compound  space group  theory  remark  highest-frequency Γ mode without LO–TO splitting [cm⁻¹]
Ag3Ti  P6_3/mmc, hexagonal  ML-r2SCAN  without LO-TO splitting  208
BaSr2GaIr2F15  C2/c  ML-r2SCAN  without LO-TO splitting  609
GaNbSbO5  Pbam  ML-r2SCAN  without LO-TO splitting  815
La2In8Sn  P4/mmm  ML-r2SCAN  without LO-TO splitting  159
LaCuAsF  P4/nmm  ML-r2SCAN  without LO-TO splitting  283
Sn5As6  R-3m, rhombohedral  ML-r2SCAN  without LO-TO splitting  185
Rh2MgGeO6  R3, rhombohedral  ML-r2SCAN  without LO-TO splitting  670
Mn7Si2B3C3  I-4m2, tetragonal  ML-r2SCAN  without LO-TO splitting  920